ML-r2SCAN gives Ge(001) covered by VIr an energy per unit interface area of 1.06 J m-2.
ML-r2SCAN gives N-terminated diamond(001) covered by TaPt₂ an energy per unit interface area of 3.60 J m-2.
ML-r2SCAN gives NbAl3 on CdS(000-1) an energy per unit interface area of 0.50 J m-2.
ML-r2SCAN predicts that CdSe(0001̄) covered by TiB₂ has an energy per unit interface area of 1.46 J m-2.